Estimates, from a fitted model

# ML-estimated highest Γ-point phonon frequency [cm-1]; ML-estimated coefficient of linear thermal expansion [10⁻⁶/K]; ML-estimated melting point [K]; ML-estimated thermal conductivity k [W/mK]
Ca2OSe (P4/nmm, No. 129) 430 14.1 2075 5.8
SnC (tin carbide) 640 4.3 1450 161
RbPdC2 2200 18.9 1087 4.73
Cu4P2Zr3 360 11.2 1704 7.4
Sr2GdFe4Cu3O11 680 10.6 1590 2.49
N3Ni4 650 11.0 1344 24.4
GeN2Sr (Pna21, No. 33) 840 7.8 1794 6.9
LiO2Tl (R-3m, No. 166) 530 16.8 1285 3.49
Pd8WYb2 220 11.8 1684 14.7
K2EuMgF7 540 16.1 1288 2.23
Al8La4O21W 950 8.2 1969 3.12
Br3La3O6W (P63/m, No. 176) 750 13.0 1660 1.38
La2Sr(SeO4)2 780 14.3 1532 1.66
CoDyS3 360 12.4 1480 2.32
AsLa3S3 290 11.5 2080 1.39
BCaH5 2500 19.7 912 4.16
MnSc1.4V0.6O4 670 7.0 2046 5.0
LuFeO2.9S0.1 740 8.8 1855 3.19
Ge6NdP9 (Cmcm, No. 63) 420 9.3 1128 3.16
Ge3Li4Si7Ti8Zn2 460 12.5 1589 9.6
Ge2K6Se7 290 28.0 967 0.92
NiO5SrY2 770 11.4 2280 2.83
Si0.96Al0.04O1.972H0.016 1200 8.2 1514 5.9
Pb0.4Tl0.2Sn0.2In0.2Te 100 20.6 911 0.52